Learned estimates of DFT results (not simulated directly)

When In5Cu14Se10 (space group C2/m) is calculated with ML-r²SCAN, the resistivity times mean free path along best axis is 32.2 ×10⁻¹⁶ Ω m². When La5AuSe4 (space group Immm) is calculated with ML-r²SCAN+rVV10, the resistivity times mean free path along best axis is 23.1 ×10⁻¹⁶ Ω m². When Ba2AgIrRhAu3 (space group Cm) is calculated with ML-r²SCAN, the resistivity times mean free path along best axis is 26.2 ×10⁻¹⁶ Ω m². When Sc4Sb3S (space group Cmmm) is calculated with ML-r²SCAN, the resistivity times mean free path along best axis is 24.6 ×10⁻¹⁶ Ω m². We ran ML-r²SCAN on Hf4GaSi (space group P4/mcc) and found that its resistivity times mean free path along best axis is 11.2 ×10⁻¹⁶ Ω m². We ran ML-r²SCAN on Mg2In6W (space group P-1) and found that its resistivity times mean free path along best axis is 15.3 ×10⁻¹⁶ Ω m². We ran ML-r²SCAN on Ag2ZnAl2 (space group P4/mbm) and found that its resistivity times mean free path along best axis is 12.1 ×10⁻¹⁶ Ω m². When SrLa2Co (space group R3m) is calculated with ML-r²SCAN, the resistivity times mean free path along best axis is 23.6 ×10⁻¹⁶ Ω m². We ran ML-r²SCAN on LaMgIn4 (space group Immm) and found that its resistivity times mean free path along best axis is 15.7 ×10⁻¹⁶ Ω m². We ran ML-r²SCAN on Mg7Ni2In2 (space group Immm) and found that its resistivity times mean free path along best axis is 12.3 ×10⁻¹⁶ Ω m². We ran ML-r²SCAN on YSc3Zn4 (space group P4/mmm) and found that its resistivity times mean free path along best axis is 12.0 ×10⁻¹⁶ Ω m². When Mn5AlGaPd8 (space group P4/nmm) is calculated with ML-r²SCAN, the resistivity times mean free path along best axis is 16.7 ×10⁻¹⁶ Ω m². When SrPdAgAs2 (space group P4/nmm) is calculated with ML-r²SCAN, the resistivity times mean free path along best axis is 18.6 ×10⁻¹⁶ Ω m². When BaCa6Cr (space group C2/c) is calculated with ML-r²SCAN, the resistivity times mean free path along best axis is 37.2 ×10⁻¹⁶ Ω m². When Y6AsAl5 (space group Cmmm) is calculated with ML-r²SCAN, the resistivity times mean free path along best axis is 24.2 ×10⁻¹⁶ Ω m². When Sc3Rh2Au (space group P4/mmm) is calculated with ML-r²SCAN, the resistivity times mean free path along best axis is 10.5 ×10⁻¹⁶ Ω m². We ran ML-r²SCAN on Ba3Mg3Zn3Fe3Au7 (space group P4/mmm) and found that its resistivity times mean free path along best axis is 20.9 ×10⁻¹⁶ Ω m². We ran ML-r²SCAN on U2Ni2Mg (space group P4/mbm) and found that its resistivity times mean free path along best axis is 20.5 ×10⁻¹⁶ Ω m². We ran ML-r²SCAN on TiNi6Mg5 (space group Immm) and found that its resistivity times mean free path along best axis is 10.8 ×10⁻¹⁶ Ω m². We ran ML-r²SCAN on La3TiAl2Pt12 (space group Pmmm) and found that its resistivity times mean free path along best axis is 17.9 ×10⁻¹⁶ Ω m². We ran ML-r²SCAN on LaYRhGa (space group Amm2) and found that its resistivity times mean free path along best axis is 14.1 ×10⁻¹⁶ Ω m². When Th10Al9Sn8Ir3Pd6 (space group Cmmm) is calculated with ML-r²SCAN, the resistivity times mean free path along best axis is 23.7 ×10⁻¹⁶ Ω m². When Ba2Sn2Sb3 (space group C2/m) is calculated with ML-r²SCAN+rVV10, the resistivity times mean free path along best axis is 33.2 ×10⁻¹⁶ Ω m². We ran ML-r²SCAN+rVV10 on VRuBi (space group P4/nmm) and found that its resistivity times mean free path along best axis is 11.6 ×10⁻¹⁶ Ω m².